{"formula": "La4Ce3Te(103)", "sg": "I4/mmm", "xc": "ML-r2SCAN+rVV10", "work function [eV]": 3.03}
{"formula": "NdAl2Se4", "sg": "Cccm", "xc": "ML-r2SCAN+rVV10", "bulk modulus [GPa]": 45.8}
{"formula": "CaMg5Rh2(011)", "sg": "Immm", "xc": "ML-DFT-r2SCAN", "work function [eV]": 3.05}
{"formula": "calcium hexafluorotitanate", "sg": "C2/m", "xc": "ML-DFT-HSE06", "predicted band gap [eV]": 7.00}
{"formula": "Tb2TeS2", "sg": "Immm", "xc": "ML-r2SCAN and r2SCAN+rVV10", "electronic permittivity": 6.21}
{"formula": "β-(Al0.75Ga0.25)2O3/β-Al1.25In0.5Ga0.25O3 heterojunction, pseudomorphic on β-Al0.5Ga1.5O3(−201)", "xc": "an ML model of a dielectric-dependent hybrid + SOC", "remark": "this method failed a lab check", "electron barrier from the first layer into the second [eV]": -0.68}
{"formula": "As2Se2S(210)", "sg": "Pnma", "xc": "ML-DFT-r2SCAN", "surface energy [J/m2]": 0.13}
{"formula": "HfZrTi2S8", "sg": "P-3m1", "xc": "ML-DFT-HSE06", "electronic permittivity": 8.8}